ML estimates for possibly hypothetical materials.

With ML-r2SCAN, we obtain for trigonal Rb$_{2}$TcF$_{6}$ (space group No. 164) (remark: without LO-TO splitting) a highest phonon wavenumber at q = 0 (without LO–TO splitting) of 600 1/cm. Calculations on NiAsBi (space group P213) with ML-r2SCAN (remark: without LO-TO splitting) yield a highest phonon wavenumber at q = 0 (without LO–TO splitting) of 225 1/cm. Calculations on monoclinic ScSb$_{3}$Se$_{6}$ (space group No. 11) with ML-r²SCAN+rVV10 (remark: without LO-TO splitting) yield a highest phonon wavenumber at q = 0 (without LO–TO splitting) of 244 1/cm. With ML-r2SCAN, we obtain for tetragonal Zr$_{3}$Co$_{2}$Si$_{6}$Rh$_{2}$ (space group No. 139) (remark: without LO-TO splitting) a highest phonon wavenumber at q = 0 (without LO–TO splitting) of 477 1/cm.